Li2SbSe3 (P-1) was studied in ML-r²SCAN, where its estimated E_gap equals 1.52 eV.